Formula  Space group  System  Method  Surface energy per unit area [J m⁻²]
Ti4SnC2Sb(0001) slab  P-6m2  -  ML-r2SCAN  1.25
Li2Ni2O3(101) slab  C2/m  -  ML-r2SCAN  0.82
ScAl2RuB2(221) slab  Cmmm  -  ML-r2SCAN  1.87
Cr2GeVS6  R3  (11-23) surface  ML-r2SCAN  0.65
La4Ni3Si(113) slab  Pmm2  -  ML-r2SCAN  0.87
Sc4Ga2SiGe  Fm-3m  (111) surface  ML-r2SCAN  1.09
ordered GeTe0.5S0.5(011) slab  Pm  -  ML-r2SCAN+rVV10  0.32
RhAu2NbTe4  P-42m  (212) surface  ML-r2SCAN+rVV10  0.62